A fitted model's guesses (not first-principles results)

With ML-r²SCAN with HSE06 band edges, we obtain for the V(O) defect in HgLi2O4Si in Pmn2_1 (in the growth that favours it most) (remark: further charges may be stable) a formation energy with Fermi level in mid gap of 1.92 eV.

Calculations on the W(i) defect in O5TiW in I4/m (in the growth that favours it most) with ML-r²SCAN with HSE06 band edges (remark: further charges may be stable) yield a formation energy with Fermi level in mid gap of -2.19 eV.

With an ML model of the study of a defect (r²SCAN+rVV10, against HSE06's band edges), we obtain for the Br(i) defect in IPrTe in Pmmn (remark: further charges may be stable) a defect's formation energy in mid-gap, under the growth that favours it of 1.42 eV.

Calculations on the Ir(Si) defect in BeMgP4Si2 in I-4 with an ML model of the study of a defect (r²SCAN, against HSE06's band edges) (remark: further charges may be stable) yield a defect's formation energy in mid-gap, under the growth that favours it of 2.94 eV.

Calculations on the H(i) defect in As4Na8Ti in Fd-3m with an ML model of the study of a defect (r²SCAN, against HSE06's band edges) (remark: further charges may be stable) yield a defect's formation energy in mid-gap, under the growth that favours it of 1.19 eV.

Calculations on Sc vacancy in ScSb3S6 in R-3m (in the growth that favours it most) with ML-r²SCAN+rVV10 with HSE06 band edges (remark: further charges may be stable) yield a formation energy with Fermi level in mid gap of 0.48 eV.

With ML-r²SCAN with HSE06 band edges, we obtain for the F(Se) defect in Cs3Ni2Se4 in P-1 (in the growth that favours it most) (remark: further charges may be stable) a formation energy with Fermi level in mid gap of 1.29 eV.

With ML-r²SCAN with HSE06 band edges, we obtain for Cl on O's site in MgZn3O4 in Cm (in the growth that favours it most) (remark: further charges may be stable) a formation energy with Fermi level in mid gap of -0.27 eV.

Calculations on the O(N) defect in Ge2N2O11Pb2Te2 in P-1 with an ML model of the study of a defect (r²SCAN, against HSE06's band edges) (remark: further charges may be stable) yield a defect's formation energy in mid-gap, under the growth that favours it of 1.76 eV.

Calculations on Mg on Zr's site in Ba3ZrTi2Se9 in Pnma (in the growth that favours it most) with ML-r²SCAN+rVV10 with HSE06 band edges (remark: further charges may be stable) yield a formation energy with Fermi level in mid gap of 0.60 eV.

Calculations on the Ba(Ca) defect in Ba2Bi2Ca in Cmc2_1 (in the growth that favours it most) with ML-r²SCAN+rVV10 with HSE06 band edges (remark: further charges may be stable) yield a formation energy with Fermi level in mid gap of 0.58 eV.

Calculations on the H(i) defect in CaIn2P2 in P6_3/mmc (in the growth that favours it most) with ML-r²SCAN with HSE06 band edges (remark: further charges may be stable) yield a formation energy with Fermi level in mid gap of 1.63 eV.

Calculations on the Cl(O) defect in N2O7Rb2Ti4 in P1 (in the growth that favours it most) with ML-r²SCAN with HSE06 band edges (remark: further charges may be stable) yield a formation energy with Fermi level in mid gap of 1.24 eV.

Calculations on Te vacancy in La2CuB3Te2As6 in P21/c (in the growth that favours it most) with ML-r²SCAN+rVV10 with HSE06 band edges (remark: further charges may be stable) yield a formation energy with Fermi level in mid gap of 2.20 eV.

With an ML model of the study of a defect (r²SCAN+rVV10, against HSE06's band edges), we obtain for Bi on Si's site in Ag2MgSiTe4 in I-42m (remark: further charges may be stable) a defect's formation energy in mid-gap, under the growth that favours it of 1.32 eV.

Calculations on the Cu(i) defect in O7Si2Y2 in P2_1/c with an ML model of the study of a defect (r²SCAN, against HSE06's band edges) (remark: further charges may be stable) yield a defect's formation energy in mid-gap, under the growth that favours it of 2.39 eV.